# Predictions of a model fitted to DFT for real and hypothetical materials (not simulated directly)

1. Hf(0001) in contact with PbF₂(111): ML-r2SCAN+rVV10 with HSE06 band edges electron barrier 2.04 eV
2. CuZn(110) on Sn-ended CaSnO3(010) (orthorhombic perovskite structure): ML-r2SCAN+rVV10 with HSE06 band edges electron barrier 1.32 eV
3. Tl(0001) in contact with ZnAl₂O₄(001): ML-r2SCAN+rVV10 with HSE06 band edges electron barrier 2.06 eV
4. Ru(0001) on BN(0001) (layered boron nitride structure): ML-r2SCAN+rVV10 with HSE06 band edges electron barrier 2.90 eV
5. Hf(0001) in contact with SrMoO₄(112): ML-r2SCAN+rVV10 with HSE06 band edges electron barrier 0.68 eV
6. CoAl(110) in contact with HfSiO₄(100): ML-r2SCAN+rVV10 with HSE06 band edges electron barrier 2.63 eV
7. RuAl(110) in contact with TiO2-terminated BaTiO₃(001): ML-r2SCAN+rVV10 with HSE06 band edges electron barrier 0.11 eV
8. Au(001) on AlF3(01−12) (rhombohedral trifluoride structure): ML-r2SCAN+rVV10 with HSE06 band edges electron barrier 2.23 eV
9. Na(110) on ZnGa2O4(001) (spinel structure): ML-r2SCAN+rVV10 with HSE06 band edges electron barrier 0.10 eV
10. Sb(0001) in contact with SnO2-terminated BaSnO₃(001): ML-r2SCAN+rVV10 with HSE06 band edges electron barrier 0.13 eV
11. Ga(010) on Al2O3(01−12) (corundum structure): ML-r2SCAN+rVV10 with HSE06 band edges electron barrier 3.86 eV
12. Ti(0001) in contact with Mg₂SiO₄(100): ML-r2SCAN+rVV10 with HSE06 band edges electron barrier 2.07 eV
13. Y(0001) in contact with rutile-structured TiO₂(110): ML-r2SCAN+rVV10 with HSE06 band edges electron barrier 0.31 eV
14. Mo(110) in contact with NaTaO₃(010): ML-r2SCAN+rVV10 with HSE06 band edges electron barrier 0.13 eV
15. Na(110) in contact with Y₂SiO₅(001): ML-r2SCAN+rVV10 with HSE06 band edges electron barrier 1.93 eV
16. Pt(001) on Y2O3(110) (bixbyite structure): ML-r2SCAN+rVV10 with HSE06 band edges electron barrier 2.96 eV
17. Pb(001) on AlF3(01−12) (rhombohedral trifluoride structure): ML-r2SCAN+rVV10 with HSE06 band edges electron barrier 1.42 eV
18. Al₃Sc(111) in contact with LaGaO₃(010): ML-r2SCAN+rVV10 with HSE06 band edges electron barrier 1.99 eV
19. Zr(0001) in contact with Sr-terminated SrZrO₃(010): ML-r2SCAN+rVV10 with HSE06 band edges electron barrier 0.80 eV
20. AgMg(110) in contact with MgF₂(110): ML-r2SCAN+rVV10 with HSE06 band edges electron barrier 2.11 eV
21. Pd(001) in contact with WO₃(010): ML-r2SCAN+rVV10 with HSE06 band edges electron barrier 0.11 eV
22. CuZn(110) on Y2SiO5(001) (X2 oxyorthosilicate structure): ML-r2SCAN+rVV10 with HSE06 band edges electron barrier 3.22 eV
23. Al(111) in contact with Y₂SiO₅(001): ML-r2SCAN+rVV10 with HSE06 band edges electron barrier 2.38 eV
24. TiN(001) in contact with HfSiO₄(100): ML-r2SCAN+rVV10 with HSE06 band edges electron barrier 1.71 eV
25. RuAl(110) on BeAl2O4(100) (olivine structure): ML-r2SCAN+rVV10 with HSE06 band edges electron barrier 5.03 eV
26. Co(0001) in contact with CaO(001): ML-r2SCAN+rVV10 with HSE06 band edges electron barrier 2.63 eV
27. Cu(001) in contact with corundum-structured In₂O₃(01−12): ML-r2SCAN+rVV10 with HSE06 band edges electron barrier -0.09 eV
28. Ti(0001) in contact with TiO2-terminated BaTiO₃(001): ML-r2SCAN+rVV10 with HSE06 band edges electron barrier -0.11 eV
29. Os(0001) in contact with MgAl₂O₄(001): ML-r2SCAN+rVV10 with HSE06 band edges electron barrier 3.67 eV
30. Ag(111) on YAlO3(001) (orthorhombic perovskite structure): ML-r2SCAN+rVV10 with HSE06 band edges electron barrier 3.61 eV
31. Pt₃Sn(111) in contact with HfGeO₄(001): ML-r2SCAN+rVV10 with HSE06 band edges electron barrier 2.15 eV
32. Tl(0001) in contact with Nb₂O₅(110): ML-r2SCAN+rVV10 with HSE06 band edges electron barrier 0.93 eV